Values estimated by a neural network for possibly hypothetical materials.

monoclinic BaO₆Si₂V (C2/c) by ML-r2SCAN+U and HSE06 -> static permittivity 8.1
trigonal Li₂OSeZn (P3m1) by ML-DFT-r2SCAN -> static permittivity 10.4
rhombohedral GeMgO₆Y₂ (R3̄) by ML-DFT-HSE06 -> static permittivity 23.5
triclinic Li₃O₈RbY₄ (P1̄) by ML-DFT-r2SCAN -> static permittivity 14.2